Estimated by a model fitted to DFT

Formula; Symmetry; Case; Functional; Result
zircon-type ZrSiO4; -; nearest-neighbor Sc_Zr–v_Zr pair; ML-predicted HSE; complex binding energy (Sc_Zr^- + v_Zr^4- → (Sc_Zr-v_Zr)^5-, energy released on pairing) -1.14 eV
o-hafnia; #29; nearest-neighbor Lu_Hf–W_Hf pair; surrogate HSE; complex binding energy (neutral defects, energy released on pairing) 3.15 eV
cubic scandia; -; nearest-neighbor Te_O–v_O pair; surrogate HSE; complex binding energy (neutral defects, energy released on pairing) 0.89 eV
ordered Hf0.5Zr0.5O2; #7; nearest-neighbor Mg_Zr–H_i pair, alloy with ordered site occupancy; ML-HSE; complex binding energy (n-type limit, E_F = E_c, energy released on pairing) -0.03 eV
anatase (titanium dioxide); -; nearest-neighbor C_Ti–Y_Ti pair; surrogate HSE; complex binding energy (C_Ti^0 + Y_Ti^0 → (C_Ti-Y_Ti)^0, energy released on pairing) 0.85 eV
bixbyite yttria; -; nearest-neighbor Na_Y–Cl_i pair; ML-HSE; complex binding energy (Na_Y^2- + Cl_i^+ → (Na_Y-Cl_i)^-, energy released on pairing) 1.32 eV
diamond (carbon); -; nearest-neighbor Be_C–Li_i pair; ML-estimated HSE; complex binding energy (Be_C^2- + Li_i^+ → (Be_C-Li_i)^-, energy released on pairing) 3.87 eV
monoclinic gallium(III) oxide; -; nearest-neighbor Ag_Ga–Sn_Ga pair; surrogate HSE; complex binding energy (Ag_Ga^+ + Sn_Ga^+ → (Ag_Ga-Sn_Ga)^2+, energy released on pairing) -0.22 eV